Approximate values from a learned model for known or invented materials (not simulated directly).

Task: estimate the ML-r2SCAN result for a single copper impurity atom in Ti (titanium) in #194.
Answer: solution energy E_sol (elemental solute reference) 0.38 eV